Machine-learning estimates, not calculations

We ran ML-estimated HSE06 hybrid DFT on a pair made of germanium at a substitutional site and chlorine in an interstitial position in silicon (Si) and found that its binding energy (positive if they attract) (Ge_Si(0) + Cl_i(0) → Ge_Si–Cl_i(0)) is -0.05 eV.